Task: estimate the ML-DFT (r2SCAN) result for a dilute Ti solute in Hf (P63/mmc).
Answer: heat of solution ΔH$_{sol}$ from the pure element 0.21 eV

Q: What does ML-r2SCAN+rVV10 give for a R$\bar{3}$m CuFeO$_{2}$(01$\bar{1}$2)/P312 SrGeTeO$_{6}$(11$\bar{2}$0) junction (remark: this method failed a lab check)?
A: The work per unit area to separate the interface into two free surfaces is 1.48 J/m2.

Task: estimate the ML-DFT (r2SCAN) result for an orthorhombic Bi1 O6 Rh3(221) slab (Cmmm).
Answer: surface energy 1.14 J/m2

Task: estimate the ML-DFT (r2SCAN) result for a neutral Y vacancy in Y2Pt2Bi (P4/mbm) (Y-rich).
Answer: defect formation enthalpy ΔH$_{f}$ 3.75 eV

Task: estimate the ML-DFT (r2SCAN) result for rhombohedral Ag1 Ga1 Ta1 (R$\bar{3}$m).
Answer: ω$_{p}$ 3.86 eV

Q: What does ML-DFT (r2SCAN) give for a tetragonal B4 Co4 Sc1(130) slab (P4$_{2}$/n)?
A: The work function φ is 4.66 eV.

Task: estimate the ML-DFT (r2SCAN) result for Mo and Nb on each other's sites in NbMo2Ga (P42/mmc) (charge: 0).
Answer: antisite pair formation energy (nearby sites) 0.27 eV

Task: estimate the ML model of a dielectric-dependent hybrid with spin–orbit coupling result for the KTa$_{0.5}$Sb$_{0.5}$O$_{3}$/KTaO$_{3}$ interface, strained to SrHfO$_{3}$ (001) (remark: this method failed a lab check).
Answer: barrier height for holes going from KTa$_{0.5}$Sb$_{0.5}$O$_{3}$ to KTaO$_{3}$ -0.29 eV

Q: What does ML-DFT (r2SCAN) give for orthorhombic As2 Be1 Cs2 Mg1 (Ibam)?
A: The predicted E$_{g}$ is 1.57 eV.

Task: estimate the ML model of the study of a defect (r2SCAN+rVV10, against HSE06's band edges) result for an interstitial Rh atom ($\mathrm{Rh_{i}}$) in trigonal As2 Bi4 Se3 (P$\bar{3}$m1) (remark: further charges may be stable).
Answer: defect formation energy E$_{f}$ (E$_{F}$ at midgap, most favorable chemical potentials) 1.01 eV

Task: estimate the ML-DFT (PBEsol) result for tetragonal Ge1 Hf1 (I4$_{1}$/amd).
Answer: rigidity modulus 64 GPa

Task: estimate the ML model of the study of adsorption in HSE06 (starting from r2SCAN's structures) result for a tetragonal Ni2 Sc1 Tb1(001) slab (P4/mmm).
Answer: N adsorption energy (HSE06) -1.89 eV

Task: estimate the ML-DFT (r2SCAN) result for Ti2Pb3S4O6 (Pnn2).
Answer: m$_{e}$* 1.40 m0

Q: What does ML-DFT (r2SCAN) give for orthorhombic Bi4 Li3 Na1 Sb2 (Pnma) (remark: without LO-TO splitting)?
A: The maximum zone-center phonon frequency (no LO-TO splitting) is 302 cm⁻¹.

Q: What does ML-r2SCAN with HSE06's shift give for a-Zr$_{0.47}$Al$_{0.34}$Sc$_{0.19}$O$_{1.735}$ (remark: a learned potential made the glass; this method failed a lab check)?
A: The predicted band gap energy by the Tauc method is 5.34 eV.

Task: estimate the ML-r2SCAN+rVV10 result for amorphous Te30As70 (remark: a learned potential made the glass).
Answer: modulus of elasticity 22.7 GPa

Task: estimate the ML-r2SCAN+rVV10 result for a Fm$\bar{3}$m TaN(100)/I$\bar{4}$2m V$_{3}$S(110) junction (remark: this method failed a lab check).
Answer: work per unit area to separate the interface into two free surfaces 3.10 J/m2

Q: What does ML-DFT (r2SCAN) give for an orthorhombic Ga1 Pd1 Sc1(011) slab (Pnma)?
A: The surface energy is 1.41 J/m2.

Task: estimate the ML-DFT (r2SCAN) result for tetragonal Bi1 Ga4 In12 P15 (P$\bar{4}$m2) (remark: without LO-TO splitting).
Answer: maximum zone-center phonon frequency (no LO-TO splitting) 350 cm⁻¹

Q: What does ML-DFT (r2SCAN) give for dilute-limit Ru incorporation in bcc dysprosium?
A: The heat of solution ΔH$_{sol}$ from the pure element is 0.07 eV.

Q: What does ML-r2SCAN+rVV10 give for a-Zr$_{0.41}$Hf$_{0.37}$Al$_{0.22}$O$_{1.89}$ (remark: a learned potential made the glass)?
A: The modulus of elasticity is 145 GPa.

Task: estimate the ML model of a learned potential result for a-Te$_{0.55}$Y$_{0.28}$La$_{0.17}$O$_{1.775}$.
Answer: mass density 5.01 g/cm^3

Q: What does an ML model of the study of adsorption in HSE06+D4 (starting from r2SCAN+rVV10's structures) give for a hexagonal Sm2 Zn17(10$\bar{1}$2) slab (P6$_{3}$/mmc)?
A: The E$_{ads}$ of CO (HSE06+D4) is -1.13 eV.

Q: What does ML-r2SCAN with HSE06 band edges give for a samarium-on-aluminum substitution in AgAlO2 (P63/mmc) (remark: further charges may be stable; 4f levels left out)?
A: The (1+/0) defect level above the top of the valence band is 0.28 eV.